Surrogate-model predictions

Rh$_{2}$P (110) (Fm$\bar{3}$m)/Ti (10$\bar{1}$1) (P6$_{3}$/mmc) interface by ML-r2SCAN+rVV10 → work of separation W$_{sep}$ 4.63 J m⁻²
R-3m KDyS2(10-14) on F-43m ZrCoBi(110) by ML-r2SCAN+rVV10 → work of separation W$_{sep}$ 1.01 J m⁻²
R-3m PtCoO2(01-12) on F-43m BeS(110) by ML-r2SCAN+rVV10 (remark: this method failed a lab check: work of separation) → work of separation W$_{sep}$ 0.82 J m⁻²
ScPtSb (110) (F$\bar{4}$3m)/SrAl$_{4}$O$_{7}$ (001) (C2/c) interface by ML-r2SCAN+rVV10 → work of separation W$_{sep}$ 1.73 J m⁻²